Estimates for ideal, clean interfaces

{"formula": "hexagonal Mg (0001)/orthorhombic Cu3Al (100) junction", "xc": "ML-predicted r²SCAN+rVV10", "interface separation energy [J m⁻²]": 2.1}
{"formula": "cubic CuS2 (100)/tetragonal TaNi2 (001) junction", "xc": "ML-predicted r²SCAN+rVV10", "interface separation energy [J m⁻²]": 3.4}
{"formula": "Fm-3m LaH2(111) on Pnma BaI2(001)", "xc": "ML-predicted r²SCAN+rVV10", "remark": "this method failed a lab check: work of separation", "interface separation energy [J m⁻²]": 0.5}
{"formula": "hexagonal BN (0001)/orthorhombic ScAlO3 (110) junction", "xc": "ML-predicted r²SCAN+rVV10", "interface separation energy [J m⁻²]": 0.5}
{"formula": "hexagonal La10Si8O3 (10-10)/tetragonal V3B2 (100) junction", "xc": "ML-predicted r²SCAN+rVV10", "interface separation energy [J m⁻²]": 3.4}
{"formula": "cubic YbIn (111)/cubic Mo (111) junction", "xc": "ML-predicted r²SCAN+rVV10", "interface separation energy [J m⁻²]": 3}
{"formula": "CuZn (110)/Mo2N (101) interface", "xc": "ML-predicted r²SCAN+rVV10", "remark": "this method has passed no lab check, and failed one on pairs that react", "work of interfacial separation per unit area [J m⁻²]": 2.7}
{"formula": "cubic TiN (100)/orthorhombic NiSi (001) junction", "xc": "ML-predicted r²SCAN+rVV10", "interface separation energy [J m⁻²]": 1.7}
{"formula": "I-42d CuInTe2(001) on Pnnm In4Te3(010)", "xc": "ML-predicted r²SCAN+rVV10", "interface separation energy [J m⁻²]": 0.6}
{"formula": "cubic TiRu (100)/cubic Rb2SnCl6 (110) junction", "xc": "ML-predicted r²SCAN+rVV10", "remark": "this method failed a lab check: work of separation", "interface separation energy [J m⁻²]": 1.9}
{"formula": "monoclinic Cu6Sn5 (100)/orthorhombic CaPtO3 (010) junction", "xc": "ML-predicted r²SCAN+rVV10", "remark": "this method failed a lab check: work of separation", "interface separation energy [J m⁻²]": 2.9}
{"formula": "tetragonal Cu2CdSnS4 (001)/orthorhombic Sb2S3 (101) junction", "xc": "ML-predicted r²SCAN+rVV10", "interface separation energy [J m⁻²]": 0.3}
{"formula": "hexagonal AlB2 (10-12)/cubic LaN (100) junction", "xc": "ML-predicted r²SCAN+rVV10", "remark": "this method failed a lab check: work of separation", "interface separation energy [J m⁻²]": 1.9}
{"formula": "cubic Au (100)/orthorhombic NiSb2 (110) junction", "xc": "ML-predicted r²SCAN+rVV10", "interface separation energy [J m⁻²]": 2.1}
{"formula": "orthorhombic Pd3S (111)/tetragonal NbP (103) junction", "xc": "ML-predicted r²SCAN+rVV10", "interface separation energy [J m⁻²]": 3.1}
{"formula": "tetragonal BaTe3 (001)/tetragonal Ag2ZnSnS4 (001) junction", "xc": "ML-predicted r²SCAN+rVV10", "interface separation energy [J m⁻²]": 0.4}
{"formula": "tetragonal SrGa4 (112)/cubic HoTe (100) junction", "xc": "ML-predicted r²SCAN+rVV10", "interface separation energy [J m⁻²]": 1.3}
{"formula": "Pm-3m ZrRh3(111) on Fm-3m SrCl2(111)", "xc": "ML-predicted r²SCAN+rVV10", "remark": "this method failed a lab check: work of separation", "interface separation energy [J m⁻²]": 0.8}
{"formula": "cubic Mo (110)/cubic AgBr (111) junction", "xc": "ML-predicted r²SCAN+rVV10", "remark": "this method failed a lab check: work of separation", "interface separation energy [J m⁻²]": 1.6}
{"formula": "rhombohedral KNdS2 (0001)/rhombohedral Fe2O3 (0001) junction", "xc": "ML-predicted r²SCAN+rVV10", "interface separation energy [J m⁻²]": 0.8}
{"formula": "cubic Ac (111)/cubic Co2MnSn (110) junction", "xc": "ML-predicted r²SCAN+rVV10", "interface separation energy [J m⁻²]": 2.5}
{"formula": "trigonal BaMg2P2 (10-11)/tetragonal Ba3In2O6 (001) junction", "xc": "ML-predicted r²SCAN+rVV10", "interface separation energy [J m⁻²]": 1.2}
{"formula": "P4/mmm CuAu(101) on I-4 Ni3P(101)", "xc": "ML-predicted r²SCAN+rVV10", "interface separation energy [J m⁻²]": 2.7}
{"formula": "Ag (111)/TiC (110) interface", "xc": "ML-predicted r²SCAN+rVV10", "remark": "this method has passed no lab check, and failed one on pairs that react", "work of interfacial separation per unit area [J m⁻²]": 2.5}